{"compound": "tetragonal BaPr2BeO5", "space_group": "No. 115", "method": "ML-DFT (r2SCAN)", "electron effective mass [m₀]": 0.87}